Output of a DFT surrogate for possibly hypothetical materials.

## S solute in Au at 400 K
ML-DFT (r2SCAN) results
free energy change per solute atom on segregation from the bulk to grain boundaries: -0.72 eV

## Sc3NbB6 [Amm2]
ML-DFT (r2SCAN) results
K_0: 192 GPa

## ordered Y2Te0.5Se2.5 [C2/m], (20-3)-oriented surface, from the bulk band edges
ML-DFT (r2SCAN) results
ionization potential (IP): 5.66 eV

## C14H26Zn2F4O10 [P-1]
ML-r2SCAN+rVV10 results
estimated electronic band gap: 5.43 eV

## Sb (0001) on Li2O (111) (antifluorite type)
ML-r2SCAN+rVV10 with HSE06 band edges results
electron Schottky barrier: 5.43 eV

## Cd3Al2Ge3O12 garnet
ML-DFT (r2SCAN) results
G: 78 GPa

## amorphous Si48Al34Ba18 oxynitride with 10% N
an ML model of a learned potential results
ρ_mass: 3.15 g/cc

## Mg2Al2Te5 [P-3m1], (0001)-oriented surface
ML-r2SCAN+rVV10 results
ionization potential (IP): 4.69 eV

## zinc gallium telluride [I-4], Mg_{Ga} defect, growth conditions most conducive to defect formation
ML-r2SCAN+rVV10 with HSE06 band edges results
remark: further charges may be stable
defect formation energy E^f for a mid-gap Fermi level: 0.22 eV

## SrLaMgTaO6 [Pc], V_{O} defect
ML-hybrid DFT (HSE06) results
remark: further charges may be stable
trap level E_t − E_v (+1/0): 4.32 eV

## GaTi2TaO8 [Pc], (010)-oriented surface
ML-r2SCAN+U results
ionization potential (IP): 7.84 eV

## SrPtUO6 [P-31c]
ML-HSE06, on the structure from r2SCANh results
HSE06 electronic dielectric constant: 4.27

## melt-quenched amorphous 63Nb2O5-22.2Lu2O3-14.8SrO (mol%)
ML-r2SCAN with HSE06's shift results
remark: a learned potential made the glass; this method failed a lab check
estimated band gap energy by the Tauc method: 4.35 eV

## C10H11CdNO8 [P-1]
ML-r2SCAN+rVV10 and HSE06 results
static ε_r: 4.73

## W7TcSi2 [Pmma]
ML-DFT (r2SCAN) results
G: 159 GPa

## Cr6BC3 [Amm2], (013)-oriented surface
an ML model of the study of adsorption in HSE06+D4 (starting from r2SCAN's structures) results
NH3 adsorption energy (HSE06+D4): -1.26 eV

## Cu6Zn3As4S12 [R3], Mn on Cu's site, in the growth that favours it most
ML-r2SCAN with HSE06 band edges results
remark: further charges may be stable
defect formation energy E^f for a mid-gap Fermi level: 0.77 eV

## Fr2AgScF6 [C2/m]
ML-DFT (r2SCAN) results
G: 11.9 GPa

## LaAlO3 (0001) [R-3c] covered by CaNb2O4 (010) [Pbcm]
ML-r2SCAN+rVV10 results
remark: this method failed a lab check
separation work: 1.60 J/m2

## sinoite (disilicon dinitride oxide), Al_{Si} defect
ML-PBE0 results
remark: further charges may be stable
trap level E_t − E_v (0/−1): 1.23 eV

## Sc4AlMgN4 [P6_3/mmc], V_{N}^{0} defect, N-rich
ML-r2SCAN+rVV10 results
defect formation energy: 4.52 eV

## Na5USe5 [C2/m]
ML-hybrid DFT (HSE06) results
estimated electronic band gap: 2.09 eV

## Ta2W2O11 [C2/m]
ML-r2SCAN+U results
hole effective mass: 3.8 mₑ

## amorphous Co36P31B27Te6
ML-DFT (r2SCAN) results
remark: a learned potential made the glass
E_form: -0.07 eV atom⁻¹

## ScPtSb (110) [F-43m] deposited on SnS2 (0001) [P-3m1]
ML-r2SCAN+rVV10 with HSE06 band edges results
VBO (film − the substrate): 2.07 eV

## cubic magnesium phosphide, P_{i} defect
ML-DD-RSH-CAM results
remark: further charges may be stable
trap level E_t − E_v (0/−1): 1.65 eV

## C4H10CuN2O4 [C2/m]
ML-r2SCAN+rVV10 results
K_0: 22.2 GPa

## CuZn (110) on SrHfO3 (001) (orthorhombic perovskite type)
ML-r2SCAN+rVV10 results
remark: this method failed a lab check
ideal work of separation (W_sep): 1.12 J/m2

## V3Pd on AlAs(001)
ML-DFT (r2SCAN) results
γ_int: 0.82 J/m2

## Nb4ZnGaGe4 [R-3m]
ML-DFT (r2SCAN) results
estimated electronic band gap: 0.00 eV

## Au6In2Si [R-3m]
ML-DFT (r2SCAN) results
G: 19.2 GPa

## TaCuAu4 [P4/mmm], paired Au-on-Cu and Cu-on-Au antisites, charge: 0
ML-DFT (r2SCAN) results
E_f (close antisite pair): 0.05 eV